Surrogate-model predictions

- rock-salt MgO, Zn in place of one Mg atom paired with interstitial H: surrogate HSE06 (remark: shallow levels aren't counted) location of ε(+2/+1) above the valence band edge 0.34 eV